{"compound": "ScAl2Sb2", "space_group": "R-3m", "system": "(01-12) surface", "method": "ML-r2SCAN+rVV10", "WF [eV]": 4.15}